Within ML-HSE06 on a learned potential's paths, Ba migration by the vacancy mechanism in BaSr2O(PO4)2 (C2) (charge: 2, path: the easiest) is found to have a migration barrier of 1.36 eV. The (100) surface of ScCu₃ (Pm3̄m) was studied in an ML model of the study of adsorption in HSE06 (starting from r²SCAN's structures), where its adsorption energy of S by HSE06 equals -3.13 eV. YThCo4B4 (P4/mmm) was studied in ML-r2SCAN (remark: without LO-TO splitting), where its top optical phonon equals 644 cm⁻¹. Within ML-r²SCAN+rVV10 with HSE06 band edges, Td-MoTe₂/monolayer BiOBr (remark: this method failed a lab check) is found to have an electron barrier of -0.11 eV.